Estimates, from a fitted model

Each compound, then its ML-estimated maximum zone-centre phonon frequency [meV]
DyGe2C2: 120
Ho2AuC: 53
Ag2PNO2: 150
NiS1.7Se0.3: 57
BaBO2: 170
BeCoClO2: 130
Mg2CdWO6: 99
BaCuO2: 67